{"formula": "2L-MgSb2Te4", "xc": "ML-r2SCAN+rVV10", "remark": "this method failed a lab check", "interfacial work of separation [J/m^2]": 0.30}
{"formula": "bilayer Ca(OH)2", "xc": "ML-r2SCAN+rVV10", "remark": "this method failed a lab check", "interfacial work of separation [J/m^2]": 0.46}
{"formula": "2L-ScOCl", "xc": "ML-r2SCAN+rVV10", "remark": "this method failed a lab check", "interfacial work of separation [J/m^2]": 0.21}
{"formula": "2L-Cd2BiBr2", "xc": "ML-r2SCAN+rVV10", "remark": "this method failed a lab check", "interfacial work of separation [J/m^2]": 0.25}
{"formula": "2L-CdAlCl4", "xc": "ML-r2SCAN+rVV10", "remark": "this method failed a lab check", "interfacial work of separation [J/m^2]": 0.17}
{"formula": "2L-HfSe3", "xc": "ML-r2SCAN+rVV10", "remark": "this method failed a lab check", "interfacial work of separation [J/m^2]": 0.34}
{"formula": "2L-AgCrP2Se6 (SG 148)", "xc": "ML-r2SCAN+rVV10", "remark": "this method failed a lab check", "interfacial work of separation [J/m^2]": 0.26}
{"formula": "2L-YLaTe6", "xc": "ML-r2SCAN+rVV10", "remark": "this method failed a lab check", "interfacial work of separation [J/m^2]": 0.38}